non-crystalline arsenic-antimony-selenium (35 at.% As, 18 at.% Sb and 47 at.% Se) by ML-r²SCAN+rVV10 (remark: a learned potential made the glass) → density 4.84 g/cm³
non-crystalline indium-arsenic-tellurium (5 at.% In, 36 at.% As and 59 at.% Te) by ML-r²SCAN+rVV10 (remark: a learned potential made the glass) → density 5.46 g/cm³
non-crystalline germanium-silicon-arsenic (28 at.% Ge, 44 at.% Si and 28 at.% As) by ML-r²SCAN+rVV10 (remark: a learned potential made the glass) → density 4.26 g/cm³
amorphous tungsten-nickel-tantalum-boron (49 at.% W, 10 at.% Ni, 8 at.% Ta and 33 at.% B) by ML-DFT (r2SCAN) (remark: a learned potential made the glass) → density 15.38 g/cm³